Surrogate-model predictions

- P21/c Co2Al9(001) on P4/nmm BiOI(001): ML-predicted r²SCAN+rVV10 (remark: this method failed a lab check: work of separation) W_sep 0.41 J/m^2
- P63/m Si3N4(10-10) on P-421m BaSe3(101): ML-predicted r²SCAN+rVV10 W_sep 1.45 J/m^2
- Im-3m Cr(100) on Pmmn Cu3Al(021): ML-predicted r²SCAN+rVV10 W_sep 2.74 J/m^2
- Fm-3m Cs2PbCl6(110) on C2/c LiTa3O8(110): ML-predicted r²SCAN+rVV10 W_sep 0.28 J/m^2
- I4/mcm Ta2B(001) on Pnma CsPbBr3(010): ML-predicted r²SCAN+rVV10 (remark: this method failed a lab check: work of separation) W_sep 1.56 J/m^2
- P-6m2 NbN(10-10) on P-4m2 HgCdTe2(112) [zincblende (110)]: ML-predicted r²SCAN+rVV10 (remark: this method failed a lab check: work of separation) W_sep 0.31 J/m^2
- Hf(0001)/K-terminated cubic perovskite-type KMgF3(001) stack: ML-predicted r²SCAN+rVV10 (remark: this method failed a lab check: a work of adhesion's change between two substrates) W_sep 0.56 J/m^2
- Sr(111)/wurtzite-type AlN(10−10) stack: ML-predicted r²SCAN+rVV10 (remark: this method failed its lab check) W_sep 1.56 J/m^2
- Fm-3m Co2MnGa(110) on Fm-3m Pd(110): ML-predicted r²SCAN+rVV10 W_sep 4.47 J/m^2
- I4/mmm TiGa3(112) on Pnnm Pd2B(110): ML-predicted r²SCAN+rVV10 W_sep 2.48 J/m^2
- P6/mmm YCu5(10-10) on R-3m MgCN2(01-12): ML-predicted r²SCAN+rVV10 (remark: this method failed a lab check: work of separation) W_sep 1.08 J/m^2
- Fm-3m Cu(100) on Pm-3m VIr3(110): ML-predicted r²SCAN+rVV10 W_sep 3.91 J/m^2
- P63/mmc Tc(0001) on P63/mmc Ti3AlC2(0001): ML-predicted r²SCAN+rVV10 W_sep 5.07 J/m^2
- P-6m2 GaSe(0001) on I4/mmm Bi2O2Se(112): ML-predicted r²SCAN+rVV10 W_sep 0.32 J/m^2
- Im-3m Ra(110) on Fm-3m SrO(100): ML-predicted r²SCAN+rVV10 (remark: this method failed a lab check: work of separation) W_sep 0.38 J/m^2
- Pm-3m SrMg(111) on P63mc MoN(11-20): ML-predicted r²SCAN+rVV10 W_sep 2.6 J/m^2
- Fm-3m GeTe(110) on I4/mmm Ba2SnO4(001): ML-predicted r²SCAN+rVV10 W_sep 0.56 J/m^2
- F-43m LiZnP(110) on P42/mnm MnF2(100): ML-predicted r²SCAN+rVV10 W_sep 0.82 J/m^2
- I4/m Nb5Te4(110) on P63mc MgTe(10-10): ML-predicted r²SCAN+rVV10 (remark: this method failed a lab check: work of separation) W_sep 0.59 J/m^2
- P4/mmm FePd(101) on Fm-3m LaMg3(110): ML-predicted r²SCAN+rVV10 W_sep 2.94 J/m^2
- Pm-3n W(110) on P21/m HfTe3(001): ML-predicted r²SCAN+rVV10 W_sep 2.07 J/m^2
- Cmcm InBr(010) on I41/amd ZrSiO4(110): ML-predicted r²SCAN+rVV10 W_sep 0.33 J/m^2
- Fddd TiGe2(111) on P63/mmc MoSe2(0001): ML-predicted r²SCAN+rVV10 (remark: this method failed a lab check: work of separation) W_sep 0.37 J/m^2
- Pm-3n V3Sb(110) on Fm-3m Co2MnSn(110): ML-predicted r²SCAN+rVV10 W_sep 4.59 J/m^2
- P63/mmc AuSn(0001) on P-3m1 Sc2C(0001): ML-predicted r²SCAN+rVV10 W_sep 2.82 J/m^2
- P63mc ZnS(10-10) [4H polytype] on P-3m1 HfSe2(0001): ML-predicted r²SCAN+rVV10 W_sep 0.3 J/m^2
- P-6m2 MoP(0001) on Pm-3m ScRh3(111): ML-predicted r²SCAN+rVV10 W_sep 4.78 J/m^2
- Pm-3m YPd3(110) on F-43m GaAs(110): ML-predicted r²SCAN+rVV10 (remark: this method failed a lab check: work of separation) W_sep 2.23 J/m^2
- P21/m TaSe3(10-2) on P42/nmc ZrO2(100): ML-predicted r²SCAN+rVV10 (remark: this method failed a lab check: work of separation) W_sep 0.58 J/m^2
- Fm-3m ZrN(100) on I4/mmm Sr4P2O(001): ML-predicted r²SCAN+rVV10 (remark: this method failed a lab check: work of separation) W_sep 0.91 J/m^2
- Pm-3m NbRh3(100) on Im-3 IrAs3(100): ML-predicted r²SCAN+rVV10 (remark: this method failed a lab check: work of separation) W_sep 3.31 J/m^2
- P-6m2 MoP(10-10) on F-43m GaN(100): ML-predicted r²SCAN+rVV10 (remark: this method failed a lab check: work of separation) W_sep 3.39 J/m^2